tetragonal CdInGaSe<sub>4</sub> (space group I-4) by ML-r2SCAN+rVV10 and r2SCAN => hydrostatic piezoelectric strain coefficient (magnitude) 0.00 pC/N